Estimates, from a fitted model

# ML-estimated volume per atom [Å³]; ML-estimated bulk modulus [gigapascals]; ML-estimated heat of formation [eV/at.]; ML-estimated thermal conductivity [W/(cm K)]; ML-estimated melting point T_m [K]
InCsN₇ = 18.1 23 0.24 0.018 655
Ti₆Li₃Pr₁₄O₃₆ = 13.4 130 -3.5 0.019 2038
Mo₆N₈O₄₉ = 15.7 14 -0.61 0.020 395
FeAgRb₂O₄ = 17.8 42 -1.3 0.018 1057
Sm2Mn2Cu7Si3 = 15.1 110 -0.36 0.11 1330
AuHo₂As₃ = 21 90 -1.0 0.067 1632
Ti₂SmClO₉ = 13.7 75 -2.4 0.017 1176
BeMn₂GdO₈ = 13.0 80 -2.2 0.032 1320
triclinic NiH₇C₂Se₃NO₈ (P-1, no. 2) = 11.0 28 -0.79 0.013 525
SnMo3O8 = 11.2 200 -2.0 0.08 1651
Sn₂Mg₃Na₂Se₈ = 26 29 -1.0 0.010 1011
Ta₄S₉I₈ = 29 22 -0.69 0.016 908
La₂Sr₂O₅ = 17.0 100 -3.4 0.016 2225
V₂LuDy₂B₁₂ = 10.2 200 -0.69 0.15 2673
Cs0.85Ag0.15H5Te2N2O6 = 13.2 21 -0.9 0.008 591
Sc₂MnP₂Rh₅ = 14.4 190 -1.0 0.071 1780